# Surrogate-model predictions for materials that may not exist (not first-principles results)

## La8BiTe4S3 [No. 166]
ML-r2SCAN+rVV10 results
cohesive energy with spin-orbit coupling: 5.35 eV/atom

## ordered Y2Sn0.25Ge0.75Te [No. 166]
ML-r2SCAN+rVV10 results
cohesive energy with spin-orbit coupling: 5.07 eV/atom

## NbCo2Ni [No. 123]
ML-r2SCAN results
cohesive energy with spin-orbit coupling: 5.15 eV/atom

## Sr2HfTe4 [Pbam]
ML-r2SCAN+rVV10 results
cohesive energy with spin-orbit coupling: 4.21 eV/atom

## K2Te3 [No. 162]
ML-r2SCAN+rVV10 results
cohesive energy with spin-orbit coupling: 2.50 eV/atom

## RaTlRbTe3 [No. 61]
ML-r2SCAN+rVV10 results
cohesive energy with spin-orbit coupling: 2.92 eV/atom

## Ti12Pt6Au [No. 204]
ML-r2SCAN results
cohesive energy with spin-orbit coupling: 5.52 eV/atom

## Zr3PtSi [No. 63]
ML-r2SCAN results
cohesive energy with spin-orbit coupling: 6.24 eV/atom

## Ba5PdLi [No. 15]
ML-r2SCAN results
cohesive energy with spin-orbit coupling: 2.47 eV/atom

## SrNi3Pt2 [Cmcm]
ML-r2SCAN results
cohesive energy with spin-orbit coupling: 4.63 eV/atom

## Se2SrS3 [No. 36]
ML-r2SCAN+rVV10 results
cohesive energy with spin-orbit coupling: 3.52 eV/atom

## Mg6Ir11Pd5 [No. 25]
ML-r2SCAN results
cohesive energy with spin-orbit coupling: 4.92 eV/atom

## CsBaSnF7 [No. 164]
ML-r2SCAN results
cohesive energy with spin-orbit coupling: 4.52 eV/atom

## Pr2ZnFe4Pt [No. 5]
ML-r2SCAN results
cohesive energy with spin-orbit coupling: 4.32 eV/atom

## YHg3 [P63/mmc]
ML-r2SCAN results
cohesive energy with spin-orbit coupling: 2.13 eV/atom

## Ba2NI [No. 166]
ML-r2SCAN+rVV10 results
cohesive energy with spin-orbit coupling: 3.92 eV/atom

## AlVGa4Ir5Rh5 [P4/mbm]
ML-r2SCAN results
cohesive energy with spin-orbit coupling: 5.36 eV/atom

## BaZr4Se8 [No. 166]
ML-r2SCAN+rVV10 results
cohesive energy with spin-orbit coupling: 5.25 eV/atom

## TaLi2Ti3 [No. 123]
ML-r2SCAN results
cohesive energy with spin-orbit coupling: 4.01 eV/atom

## Ba3Sr7SnGe3Pt [No. 107]
ML-r2SCAN results
cohesive energy with spin-orbit coupling: 3.19 eV/atom

## Nb8CoNi10Os2 [No. 42]
ML-r2SCAN results
cohesive energy with spin-orbit coupling: 5.77 eV/atom

## Ba4Ca2Zn3Ga21 [No. 166]
ML-r2SCAN results
cohesive energy with spin-orbit coupling: 2.87 eV/atom

## Tl2Nb3Cl9 [No. 12]
ML-r2SCAN+rVV10 results
cohesive energy with spin-orbit coupling: 4.02 eV/atom

## La2Ni2Ag [No. 71]
ML-r2SCAN results
cohesive energy with spin-orbit coupling: 4.19 eV/atom